crystal, symmetry, system, method, remark, result
Ag2MoO4, #62, -, ML-r2SCAN, -, ΔE_f -1.26 eV atom⁻¹
SrMg6Ag4, #187, -, ML-PBEsol + spin-orbit coupling, -, electron-phonon resistivity at 300 K 12.9 uOhm cm
Cu2ZnGeS4, Pmn21, "Li on Zn's site, in the growth that favours it most", ML-r2SCAN with HSE06 band edges, further charges may be stable, formation energy with the Fermi level at midgap -0.05 eV
Ti4Mo4WC6, P422, (110) surface, ML-r2SCAN, -, electron work function 4.04 eV
AgVMoTeO8, P2/c, -, ML-HSE06, -, predicted band-gap energy 3.17 eV
verbeekite (PdSe2), -, "(100) surface plane, from the bulk band edges", ML-HSE06, -, E_vac − E_VBM 5.92 eV
Ba2Na2VF12, #2, -, ML-r2SCAN+U, -, predicted band-gap energy 0.93 eV
Yb deposited on GaN (0001), -, -, ML-r2SCAN with HSE06 band edges, this method failed a lab check, Φ_Bn 0.78 eV
Ti2CN, Cmcm, -, ML-HSE06, -, predicted band-gap energy 0.00 eV
CaBaAgRu, #164, -, ML-r2SCAN, -, Drude plasma frequency 2.58 eV
SrHf4S8, #166, -, ML-r2SCAN, -, predicted band-gap energy 0.00 eV
AlGa/a-HfSiO4, -, -, ML-r2SCAN, a learned potential made the glass, work of separation with slabs frozen at the interface geometry 0.95 J/m²
Y2ZrSnTe4Se3, #160, -, ML-r2SCAN+rVV10, -, bulk elastic modulus 28.8 GPa
Ru2Si deposited on CdZnTe2 (110), -, -, ML-r2SCAN, -, specific interfacial energy 1.29 J/m²
Ba3In2P4, #15, "Cl_i, optimal growth conditions for forming the defect", ML-r2SCAN+rVV10 with HSE06 band edges, further charges may be stable, formation energy with the Fermi level at midgap 1.74 eV
MgTiO3, #161, Fe_Mg, ML-DD-RSH-CAM, further charges may be stable, (0/-) charge transition level above the VBM 5.55 eV
Fm-3m Au (111) on top of F-43m ScNiBi (100), -, -, ML-r2SCAN+rVV10, this method failed a lab check, interfacial work of separation 2.20 J/m²
Fr2Co6InGa, Pm, -, ML-r2SCAN, -, ΔE_f 0.13 eV atom⁻¹
CaYZnSbTe2, R-3m, -, ML-HSE06, -, predicted band-gap energy 0.70 eV
Zr2TcAl, P4/mmm, (110) surface, ML-r2SCAN, -, surface energy 2.00 J/m²
CsSnSb, #156, (01-12) surface plane, an ML model of the study of adsorption in HSE06 (starting from r2SCAN's structures), -, adsorption energy E_ads of H at the HSE06 level 0.21 eV
Hf3B2, #127, "B_Hf–Hf_B double antisite, charge: 0", ML-r2SCAN, -, antisite pair formation energy (nearby sites) 8.17 eV
ordered Ca2Ta0.5Nb0.5InO6, #141, temperature: 300, ML-r2SCAN, -, "Tr(κ_L)/3 of the isotopically pure material at 300 K (BTE, r2SCAN functional) 2.73 W/m-K"
F-43m LiAlSi (100) on top of Cmcm Ta3N5 (110), -, -, ML-r2SCAN+rVV10, this method failed a lab check, interfacial work of separation 1.63 J/m²
Zn2Al9, #14, -, "ML-r2SCAN, quasi-harmonic to first order", -, direction-averaged linear expansion coefficient α_L(300 K) computed with the r2SCAN functional 19.0 ppm/K
Ti8Cr2Bi4Te17, #119, -, ML-r2SCAN+rVV10, -, G 28.2 GPa
Hf2Tl2Ag2GeSeS9, #9, -, ML-r2SCAN, -, valence-band hole effective mass 1.46 m_e
amorphous Sn48Hf35Si17 oxide, -, -, ML-r2SCAN+rVV10, a learned potential made the glass, density ρ 6.79 g/cm^3
amorphous Ge0.53Se0.25Sb0.22, -, -, ML-r2SCAN+rVV10, a learned potential made the glass, E 44.2 GPa
ZrV(PO4)2, #12, -, ML-r2SCAN+U and HSE06, -, electronic dielectric constant 3.17
Sc2CoAuC, #123, -, ML-r2SCAN, -, ΔE_f -0.62 eV atom⁻¹
crystalline HfWC2/a-ZrO2, -, -, ML-r2SCAN, a learned potential made the glass, work of separation with slabs frozen at the interface geometry 2.20 J/m²